Estimated by a model fitted to DFT

{"formula": "cubic TmAu(111)/cubic ThN(100) junction", "xc": "ML-estimated r2SCAN+rVV10", "W_sep [J/m^2]": 1.99}
{"formula": "rhombohedral AlF₃(011̄2)/trirutile MgSb₂O₆(101) junction", "xc": "ML-estimated r2SCAN+rVV10", "W_sep [J/m^2]": 1.68}
{"formula": "P63/mmc Zr2InN(0001) on P-3m1 BaMg2Sb2(10-11)", "xc": "ML-estimated r2SCAN+rVV10", "remark": "this method failed a lab check: work of separation", "W_sep [J/m^2]": 1.53}
{"formula": "C49 ZrSi₂(010)/orthorhombic Nb₂C(100) junction", "xc": "ML-estimated r2SCAN+rVV10", "W_sep [J/m^2]": 3.74}
{"formula": "cubic HfC(100)/monoclinic CoGe(001) junction", "xc": "ML-estimated r2SCAN+rVV10", "W_sep [J/m^2]": 2.74}
{"formula": "cubic Cu₃Au(100)/cubic CsAu(100) junction", "xc": "ML-estimated r2SCAN+rVV10", "remark": "this method failed a lab check: work of separation", "W_sep [J/m^2]": 1.5}
{"formula": "orthorhombic BaCl₂(001)/rhombohedral FeBO₃(0001) junction", "xc": "ML-estimated r2SCAN+rVV10", "W_sep [J/m^2]": 0.92}
{"formula": "zinc-blende ZnTe(110)/cubic MgS(100) junction", "xc": "ML-estimated r2SCAN+rVV10", "W_sep [J/m^2]": 0.23}